Compound  Functional  Remark  Predicted Tauc gap [eV]
amorphous Hf66Ti21Zr8Si5 oxide  ML-r²SCAN with HSE06's shift  a learned potential made the glass; this method failed a lab check  4.4
non-crystalline Ge20Sb27Te21Se32  ML-r²SCAN with HSE06's shift  a learned potential made the glass; this method failed a lab check  0.8
non-crystalline Si0.7Mg0.2Ca0.1O1.035N0.443  ML-r²SCAN with HSE06's shift  a learned potential made the glass; this method failed a lab check  5.4
amorphous Ta84Si9La7 oxide  ML-r²SCAN with HSE06's shift  a learned potential made the glass; this method failed a lab check  4.7
non-crystalline Si0.79Al0.21O0.651N0.829  ML-r²SCAN with HSE06's shift  a learned potential made the glass; this method failed a lab check  5.1
non-crystalline (SiO2)0.713(B2O3)0.149(CaO)0.138  ML-r²SCAN with HSE06's shift  a learned potential made the glass; this method failed a lab check  7.2
non-crystalline (TiO2)0.75(ZrO2)0.25  ML-r²SCAN with HSE06's shift  a learned potential made the glass; this method failed a lab check  4.1
amorphous Ge37B19Se44  ML-r²SCAN with HSE06's shift  a learned potential made the glass; this method failed a lab check  1.1
amorphous Ge62Sb23Te15  ML-r²SCAN with HSE06's shift  a learned potential made the glass; this method failed a lab check  0.3
amorphous Ta49Ti33Al18 oxide  ML-r²SCAN with HSE06's shift  a learned potential made the glass; this method failed a lab check  4.3
non-crystalline (Bi2O3)0.639(Al2O3)0.213(TiO2)0.148  ML-r²SCAN with HSE06's shift  a learned potential made the glass; this method failed a lab check  3.3
non-crystalline La0.46Al0.29Zr0.25O1.045N0.387  ML-r²SCAN with HSE06's shift  a learned potential made the glass; this method failed a lab check  3.6